Surrogate-model predictions for known or invented materials:

## PtS2 monolayer/TaS2
ML-r²SCAN+rVV10 results
unrelaxed work of separation: 0.29 J/m²